PdCoO2 in contact with beryllium telluride (110)
functional: ML-r²SCAN with HSE06 band edges
remark: this method failed a lab check
electron barrier: 2.13 eV

HfRh3 in contact with gallium arsenide (110)
functional: ML-r²SCAN with HSE06 band edges
remark: this method failed a lab check
electron barrier: 0.58 eV

Pt3In on c-BN(110)
functional: ML-r²SCAN with HSE06 band edges
remark: this method failed a lab check
electron barrier: 2.76 eV

rhenium diboride in contact with germanium(001)
functional: ML-r²SCAN with HSE06 band edges
remark: this method failed a lab check
electron barrier: 0.56 eV

dicalcium nitride in contact with gallium arsenide (001)
functional: ML-r²SCAN with HSE06 band edges
remark: this method failed a lab check
electron barrier: 0.40 eV

Pt3Sn in contact with aluminum phosphide (001)
functional: ML-r²SCAN with HSE06 band edges
remark: this method failed a lab check
electron barrier: 0.80 eV

Mo3Ge in contact with silicon(001), with interfacial Cl
functional: ML-r²SCAN with HSE06 band edges
remark: this method failed a lab check
electron barrier: 0.51 eV

Pt3Ga in contact with AlGaN2(000-1)
functional: ML-r²SCAN with HSE06 band edges
remark: this method failed a lab check
electron barrier: 2.46 eV

YAg in contact with germanium(110)
functional: ML-r²SCAN with HSE06 band edges
remark: this method failed a lab check
electron barrier: 0.51 eV

titanium monoboride in contact with H-terminated diamond(111)
functional: ML-r²SCAN with HSE06 band edges
remark: this method failed a lab check
electron barrier: 4.72 eV

calcium disilicide in contact with c-BN(001)
functional: ML-r²SCAN with HSE06 band edges
remark: this method failed a lab check
electron barrier: 3.19 eV

niobium ditelluride in contact with Cd2SeTe(110)
functional: ML-r²SCAN with HSE06 band edges
remark: this method failed a lab check
electron barrier: 0.29 eV

tin in contact with diamond(001)
functional: ML-r²SCAN with HSE06 band edges
remark: this method failed a lab check
electron barrier: 4.54 eV

ZrGa2 on c-BN(110)
functional: ML-r²SCAN with HSE06 band edges
remark: this method failed a lab check
electron barrier: 2.89 eV

dizirconium silicide in contact with AlGaN2(10-10)
functional: ML-r²SCAN with HSE06 band edges
remark: this method failed a lab check
electron barrier: 1.53 eV

palladium monogermanide in contact with N-terminated diamond(001)
functional: ML-r²SCAN with HSE06 band edges
remark: this method failed a lab check
electron barrier: 3.26 eV

tungsten diphosphide in contact with O-terminated diamond(001)
functional: ML-r²SCAN with HSE06 band edges
remark: this method failed a lab check
electron barrier: 2.93 eV

Pd on GaN(000-1)
functional: ML-r²SCAN with HSE06 band edges
remark: this method failed a lab check
electron barrier: 1.48 eV

Ru on SiGe(001)
functional: ML-r²SCAN with HSE06 band edges
remark: this method failed a lab check
electron barrier: 0.71 eV

YPt3 on Ge(001)
functional: ML-r²SCAN with HSE06 band edges
remark: this method failed a lab check
electron barrier: 0.57 eV

Zr2Pd in contact with silicon(110)
functional: ML-r²SCAN with HSE06 band edges
remark: this method failed a lab check
electron barrier: 0.34 eV

TaIr in contact with N-terminated diamond(110)
functional: ML-r²SCAN with HSE06 band edges
remark: this method failed a lab check
electron barrier: 2.59 eV

tungsten digermanide in contact with α-Ga2O3(0001)
functional: ML-r²SCAN with HSE06 band edges
remark: this method failed a lab check
electron barrier: 1.48 eV

TiNi3 in contact with zinc telluride (001)
functional: ML-r²SCAN with HSE06 band edges
remark: this method failed a lab check
electron barrier: 1.34 eV